Rough figures, taken from calculations and perturbed at random

approximate r2SCAN meta-GGA gives W migration by the interstitial mechanism in GaN (space group P63mc) (wurtzite, charge +2, unpaired electrons: 2) a (0 0 1) in-plane migration barrier of 0.89 eV. approximate HSE06 hybrid DFT predicts that the complex formed by Ti replacing Hf and Y replacing Hf (TiHf–YHf) in ferroelectric orthorhombic hafnia (remark: the host may rearrange around Ti_Hf–Y_Hf(+1)) has an E_bind (energy cost of separating the pair) for Ti_Hf⁺¹ + Y_Hf⁰ ⇌ (Ti_Hf-Y_Hf)⁺¹ of -0.12 eV.